Surrogate-model predictions

ML-HSE06 run on α-quartz silicon dioxide in #154, Nb–H defect pair (Nb(Si)–Hᵢ) (remark: shallow levels aren't counted) finished: E(2−/1−) - E_VBM = 7.42 eV
ML-predicted HSE06 run on HfO2 in Pca21, N on O's site next to interstitial N finished: complex binding energy (positive if bound) for (N(O)-Nᵢ)¹⁺ from N(O)⁰ + Nᵢ¹⁺ = 1.75 eV
ML-HSE06 run on monoclinic gallia, gallium divacancy (V(Ga)–V(Ga)) finished: complex binding energy (positive if bound) for neutral pair from neutral constituents = 1.65 eV
ML-predicted HSE06 run on diamond cubic elemental silicon, Al–Au defect pair (Al(Si)–Au(Si)) finished: complex binding energy (positive if bound) for p-type limit, E_F = E_v = 1.27 eV
ML-r2SCAN run on zinc-blende indium(III) phosphide, Zrᵢ migration, 2+ charge state finished: migration barrier = 1.44 eV
estimated HSE06 run on sapphire (aluminium oxide), Sn–Co defect pair (Sn(Al)–Coᵢ) finished: complex binding energy (positive if bound) for p-type limit, E_F = E_v = -1.44 eV
ML-HSE06 run on 4H-carborundum in #186, Ni–Ni defect pair (Niᵢ–Niᵢ) finished: complex binding energy (positive if bound) for (Niᵢ-Niᵢ)⁰ from Niᵢ⁰ + Niᵢ⁰ = 0.59 eV
estimated HSE06 run on β-Si3N4 in P63/m, Hf on Si's site next to P on Si's site finished: complex binding energy (positive if bound) for (Hf(Si)-P(Si))²⁻ from Hf(Si)¹⁻ + P(Si)¹⁻ = 0.91 eV
ML-HSE06 run on 2H-tungsten(IV) selenide, Ga–Zr defect pair (Ga(W)–Zr(W)) (remark: shallow levels aren't counted) finished: E_CBM - E(2−/1−) = 0.48 eV
surrogate HSE06 run on monoclinic zirconium oxide in #14, Hf–In defect pair (Hf(Zr)–In(Zr)) (remark: shallow levels aren't counted) finished: E(0/1+) - E_VBM = 0.41 eV
ML-HSE06 run on rutile germanium oxide, Sn–Co defect pair (Sn(Ge)–Coᵢ) finished: complex binding energy (positive if bound) for neutral pair from neutral constituents = 0.04 eV
ML-r2SCAN run on hexagonal lanthanum(III) oxide, diffusion of La-site C via La vacancies, 2- charge state finished: migration barrier = 1.94 eV
surrogate HSE06 run on w-aluminium nitride, Fe–Be defect pair (Fe(Al)–Beᵢ) finished: complex binding energy (positive if bound) for (Fe(Al)-Beᵢ)²⁺ from Fe(Al)⁰ + Beᵢ²⁺ = 0.2 eV
ML-HSE06 run on c-boron nitride, Hf–O defect pair (Hf(B)–O(N)) finished: complex binding energy (positive if bound) for (Hf(B)-O(N))⁰ from Hf(B)¹⁻ + O(N)¹⁺ = 2.96 eV